Q: What does ML-DFT (r2SCAN) give for Ni6ZnGe4 [Cmc2_1]?
A: The mean ε2 over 800–2500 nm (interband only, no Drude term) is 40.5.

Q: What does ML-r2SCAN shifted to the HSE06 gap give for BaTm2C3O9 [R-3]?
A: The V_d is 56.8.

Q: What does ML-r2SCAN+rVV10 give for YCuSeS [P3m1]?
A: The elastic tensor component C13 is 49 GPa.

Task: estimate the ML-r2SCAN+rVV10 result for Y4HoPSe2 [P2/m].
Answer: minimum principal-axis bare plasma energy ħω_p,min 2.42 eV